Estimated by a model fitted to DFT

Fm-3m Th(111) on P3121 GaPO4(0001) / ML-r²SCAN+rVV10 (remark: this method failed a lab check: work of separation) / ideal work of separation (W_sep) 2.85 J m⁻²
Pb(001)/LiAlO₂(100) interface / ML-r²SCAN+rVV10 (remark: this method failed a lab check: a work of adhesion's change between two substrates) / separation work 0.32 J m⁻²
Tl(0001) on CaWO4(112) (scheelite structure) / ML-r²SCAN+rVV10 (remark: this method failed a lab check: a work of adhesion's change between two substrates) / separation work 0.44 J m⁻²
I4/mmm TiAl3(001) on P213 RhSi(100) / ML-r²SCAN+rVV10 / ideal work of separation (W_sep) 3.31 J m⁻²